| crystal | functional | remark | result |
|---|---|---|---|
| amorphous Si74Mg17Y9 oxynitride with 31% N | ML-r2SCAN+rVV10 | a learned potential made the glass | mass density 2.99 g/cc |
| PbPt/amorphous HfO2 stack | ML-r²SCAN | a learned potential made the glass | unrelaxed W_sep 0.31 J m-2 |